Approximate values from a learned model for materials that may not exist.

Sr2BaS3 (Immm) by ML-HSE06 -> predicted VBM–CBM gap 3.29 eV